Values estimated by a neural network for real and hypothetical materials:

Q: What does ML-r²SCAN give for magnesium metaphosphate (space group No. 162) (temp. 300 K)?
A: The four-phonon scattering as a percentage of all scattering of heat-carrying phonons is 4.2.

Q: What does ML-r2SCAN+U give for Ce2AlVO6 (space group No. 14) (temp. 300 K)?
A: The four-phonon scattering as a percentage of all scattering of heat-carrying phonons is 5.3.

Q: What does ML-r2SCAN+rVV10 give for RbTiTe2 (space group No. 55) (temp. 300 K)?
A: The four-phonon scattering as a percentage of all scattering of heat-carrying phonons is 14.

Q: What does ML-r²SCAN give for SnSe2O4 (space group No. 14) (temp. 300 K)?
A: The four-phonon scattering as a percentage of all scattering of heat-carrying phonons is 14.

Q: What does ML-r²SCAN give for Ba2CuNb3O10 (space group P4/mmm) (at 300 K)?
A: The four-phonon scattering as a percentage of all scattering of heat-carrying phonons is 14.

Q: What does ML-r2SCAN+rVV10 give for Rb12Zn5Sn5 (space group No. 99) (temp. 300 K)?
A: The four-phonon scattering as a percentage of all scattering of heat-carrying phonons is 12.

Q: What does ML-r²SCAN give for MgTiN2 (space group No. 122) (temp. 300 K)?
A: The four-phonon scattering as a percentage of all scattering of heat-carrying phonons is 2.1.

Q: What does ML-r²SCAN give for MgBeV2O6F2 (space group No. 11) (temp. 300 K)?
A: The four-phonon scattering as a percentage of all scattering of heat-carrying phonons is 7.